Surrogate-model predictions

Q: What does ML-predicted HSE06 give for As on Hf's site next to interstitial O in HfO2 [Pca21] (remark: shallow levels aren't counted)?
A: The transition level above valence band (-3/-5) is 5.15 eV.

Task: estimate the surrogate HSE06 result for diffusion of the Ti_Si-Va_Si complex in CSi [F-43m] (3C, doubly negative).
Answer: migration barrier 4.26 eV